| Crystal | Theory | Remark | Work of interfacial separation per unit area [J m⁻²] |
|---|---|---|---|
| scandium trialuminide (111)/rutile-structured germanium dioxide (100) stack | ML-r2SCAN+rVV10 | this method failed a lab check | 2.27 |
| AgMg (110)/zinc oxide (10−10) stack | ML-r2SCAN+rVV10 | this method failed a lab check | 1.60 |
| potassium (110)/β-gallia-structured alumina (100) stack | ML-r2SCAN+rVV10 | this method failed a lab check | 0.23 |
| palladium (111)/tantalum monoboride (101) stack | ML-r2SCAN+rVV10 | this method failed a lab check | 4.45 |
| copper (111)/titanium monoboride (101) stack | ML-r2SCAN+rVV10 | this method failed a lab check | 3.45 |
| iridium (111)/cobalt disilicide (110) stack | ML-r2SCAN+rVV10 | this method failed a lab check | 4.69 |
| silver (111)/barium oxide (110) stack | ML-r2SCAN+rVV10 | this method failed a lab check | 0.83 |
| thallium (0001)/polar orthorhombic hafnia-structured hafnium oxide (210) stack | ML-r2SCAN+rVV10 | this method failed a lab check | 0.67 |
| niobium (110)/zirconium disilicide (111) stack | ML-r2SCAN+rVV10 | this method failed a lab check | 3.78 |
| CoAl(110) on CoSi(110) (FeSi structure) | ML-r2SCAN+rVV10 | this method failed a lab check | 3.47 |
| AgMg (110)/titanium nitride (001) stack | ML-r2SCAN+rVV10 | this method failed a lab check | 1.31 |
| CuPd(110) on OsB2(210) (ruthenium diboride structure) | ML-r2SCAN+rVV10 | this method failed a lab check | 3.37 |